Approximate values from a learned model for real and hypothetical materials (not simulated directly)

Formula; Space group; Method; Estimated E_gap [eV]
Be2VF10; C222_1, no. 20; ML-r2SCAN+U; 1.64